Rough figures, taken from calculations and perturbed at random.

The migration barrier in all three dimensions that approximate HSE assigns to diffusion of interstitial Ru in zinc-blende aluminum arsenide (q=0, unpaired electrons: 2) is 1.4 eV.
For diffusion of interstitial K in 4H-silicon carbide (q=+1) (remark: r2SCAN's barrier changed by -0.42 eV from the smaller supercell to the larger, so it may not be converged in the cell's size; At the highest saddle the closed shell isn't the lowest electronic state), the migration energy for two-dimensional diffusion in the (0 0 1) plane expected from approximate r²SCAN is 1.72 eV.
Note on Zn migration by the interstitial mechanism in SiC (P63mc, 4H, charge 0): migration energy for two-dimensional diffusion in the (0 0 1) plane with approximate r²SCAN is about 0.42 eV.
System: diffusion of interstitial Mg in wurtzite zinc oxide (q=+2); functional: approximate r²SCAN; migration energy for two-dimensional diffusion in the (0 0 1) plane: about 1.2 eV.
For As migration by the interstitial mechanism in SiC (P63mc, 4H, charge +3), approximate r²SCAN gives the migration energy for two-dimensional diffusion in the (0 0 1) plane as about 2.7 eV.
The table lists the approximate HSE migration energy for two-dimensional diffusion in the (0 0 1) plane for diffusion of interstitial H in wurtzite beryllium oxide (q=-1) as 1.07 eV.
Approximate r²SCAN | diffusion of interstitial O in bcc molybdenum | migration barrier in all three dimensions | 0.10 eV
For the migration barrier in all three dimensions of vacancy-assisted diffusion of substitutional Zn on Nb sites in bcc niobium, approximate r²SCAN yields about 0.2 eV.
In approximate HSE, the migration energy (Em) parallel to [0 0 1] associated with diffusion of interstitial Ni in zircon-type ZrSiO4 (q=0) is 0.08 eV.
In approximate HSE, the migration barrier in all three dimensions associated with diffusion of interstitial Ru in zinc-blende ZnS (q=0, unpaired electrons: 2) is about 0.23 eV.
Note on Cl migration by the interstitial mechanism in SrTiO3 (I4/mcm, tetragonal, charge +1): migration barrier in all three dimensions with approximate r²SCAN is about 1.52 eV.
The approximate HSE migration barrier in all three dimensions for diffusion of interstitial N in zinc-blende ZnTe (q=-1) (remark: The final single points moved r2SCAN's barrier by +0.13 eV, so it depends on the k-points, or on which electronic state a run finds) is about 1.16 eV.
In the case of diffusion of interstitial Cl in zinc-blende indium phosphide (q=-1), the migration barrier in all three dimensions from approximate r²SCAN is 0.82 eV.
